Predictions of a model fitted to DFT for materials that may not exist.

When NbNi3 on ZnO(0001) is calculated with ML-DFT-r2SCAN, the interface energy is 0.77 J/m². We ran ML-DFT-r2SCAN on the TaMoN/3C-SiC(110) contact and found that its interface energy is 0.93 J/m². We ran ML-DFT-r2SCAN on the PtGa₂/Ga₂AsP(110) contact and found that its interface energy is 0.94 J/m². We ran ML-DFT-r2SCAN on Tb on BAs(110) and found that its interface energy is -2.59 J/m².